Output of a DFT surrogate for known or invented materials (not first-principles results):

Q: What does ML-r2SCAN+rVV10 with HSE06 band edges give for N incorporated on the Se sublattice in Be₃Te₂Se (Cc) (remark: further charges may be stable)?
A: The transition level ε(0/-) measured from the VBM is 0.07 eV.

Task: estimate the ML-DFT-r2SCAN result for LaZn on H-terminated diamond(110).
Answer: interface energy -0.10 J m⁻²

Q: What does ML-DFT-r2SCAN give for the Mg₃OS₂ (010) surface (Cc)?
A: The surface energy γ is 0.83 J m⁻².

Task: estimate the ML-DFT-HSE06 result for AuCuZrKI₁₀ (I4).
Answer: predicted E_gap 0.83 eV